Compound	Symmetry	Case	Functional	Remark	Result
Ba2SrPd4Sb3	P-4m2	-	ML-r2SCAN+rVV10	-	bulk modulus 68 GPa
tetragonal CaMnGe	P4/nmm, tetragonal	-	ML-r²SCAN	-	bulk modulus 57 GPa
cubic zinc aluminate (111)	Fd-3m, cubic	from the bulk band edges	ML-r²SCAN	-	ionization potential 4.80 eV
PbHfO3/PbHf0.25Sn0.75O3 on BaTiO3(001)	-	-	an ML model of a dielectric-dependent hybrid+SOC	this method failed a lab check	hole barrier from the first layer into the second 0.28 eV
amorphous Si0.61Al0.39O0.65N0.77	-	-	ML-r2SCAN+rVV10	a learned potential made the glass	density 2.94 g/cm³
tetragonal SrTiC (001)	P4/nmm, tetragonal	-	ML-r²SCAN	-	surface energy 0.38 J/m2
Pd(111) on YOF(0001) (rhombohedral oxyfluoride structure)	-	-	ML-r2SCAN+rVV10	this method failed a lab check	work of separation 0.59 J/m²
rhombohedral K3La3PuO8	R-3m, rhombohedral	-	ML-r²SCAN	-	electronic permittivity by r2SCAN 3.46
orthorhombic BiSbS3	Pnma, orthorhombic	Sb(Bi), in the growth that favours it most	ML-r2SCAN+rVV10 with HSE06 band edges	further charges may be stable	formation energy with Fermi level in mid gap -0.04 eV
Cd3FeCu4O9	C2/c	-	ML-r2SCAN+U	-	shear modulus 39.6 GPa
orthorhombic LiMg3Zn	Cmcm, orthorhombic	-	ML-GGA-PBEsol	-	bulk modulus 40.0 GPa
triclinic Y5NbMo2O16	P1, triclinic	-	ML-r²SCAN	-	electronic permittivity 4.41
amorphous Ge0.91Sr0.09O1.34N0.38	-	-	ML-r²SCAN	a learned potential made the glass	formation energy -1.79 eV/atom
amorphous La0.9Lu0.1O0.6N0.6	-	-	ML-r2SCAN+rVV10	a learned potential made the glass	formation energy -2.45 eV/atom
CdSb-type zinc monoarsenide	-	Sc(As), in the growth that favours it most	ML-r2SCAN with HSE06 band edges	further charges may be stable	formation energy with Fermi level in mid gap 2.80 eV
rhombohedral tellurium	R-3, rhombohedral	Sb(Te)	ML-HSE	further charges may be stable	transition level above valence band (0/-1) 0.01 eV
P213 PtAl (100) on Fm-3m PbS (100)	-	-	ML-r2SCAN+rVV10	this method failed a lab check	work of separation 1.13 J/m²
phosphorene monolayer/Bi (0001)	-	-	ML-r2SCAN+rVV10	-	unrelaxed work of separation 0.36 J/m²
orthorhombic Mg5Te3SeS	Cmc21, orthorhombic	-	ML-r²SCAN	-	predicted band gap 2.98 eV
rhombohedral Sn3As2Te6	R-3m, rhombohedral	-	ML-r2SCAN+rVV10	-	formation energy -0.13 eV/atom
MgIn contact on GaP (110)	-	-	ML-r²SCAN	-	interface energy 0.40 J/m²
BaSi contact on BeTe (110)	-	-	ML-r²SCAN	-	interface energy -1.12 J/m²
Ca0.5Pb0.5Hf0.25Sn0.75O3/Ba0.5Pb0.5HfO3 on Ca0.5Pb0.5HfO3(001)	-	-	an ML model of a dielectric-dependent hybrid+SOC	this method failed a lab check	hole barrier from the first layer into the second 0.25 eV
amorphous SiO2-B2O3-P2O5 (28.9 mol% B2O3 and 5.4 mol% P2O5, balance SiO2)	-	-	ML-r2SCAN+rVV10	a learned potential made the glass	Young's modulus 43.0 GPa